Machine-learning estimates, not calculations

We ran ML-r2SCAN+rVV10 on face-centered cubic Th (100) on a cubic Nb3Pt (100) substrate and found that its ideal work of separation is 3.35 J/m^2.
When tetragonal Ta4N5 (100) on a β-BiF3 (010) substrate is calculated with ML-r2SCAN+rVV10 (remark: this method failed a lab check: work of separation), the ideal work of separation is 2.02 J/m^2.
We ran ML-r2SCAN+rVV10 on Os(0001) on Ta3N5(011) (pseudobrookite structure) (remark: this method failed its lab check) and found that its ideal work of separation is 2.03 J/m^2.
We ran ML-r2SCAN+rVV10 on hexagonal Cr2AlC (0001) on a tetragonal CdGeAs2 (110) substrate (remark: this method failed a lab check: work of separation) and found that its ideal work of separation is 3.13 J/m^2.
We ran ML-r2SCAN+rVV10 on trigonal MgBr2 (0001) on a trigonal CaI2 (0001) substrate and found that its ideal work of separation is 0.16 J/m^2.
We ran ML-r2SCAN+rVV10 on P4/nmm CaHCl(001) on Ibam Na3AgO2(001) and found that its ideal work of separation is 0.23 J/m^2.
We ran ML-r2SCAN+rVV10 on monoclinic TiO (001) on a face-centered cubic Rh (111) substrate and found that its ideal work of separation is 3.79 J/m^2.
We ran ML-r2SCAN+rVV10 on CuAu(101) on PdSi(111) (MnP structure) (remark: this method has passed no lab check, and failed one on pairs that react) and found that its ideal work of separation is 2.23 J/m^2.